Estimates for ideal, clean interfaces

With estimated r²SCAN+rVV10, we obtain for Pm-3m ScAl3(111) on Fm-3m ScSb(100) a work of separation of 1.46 J/m2.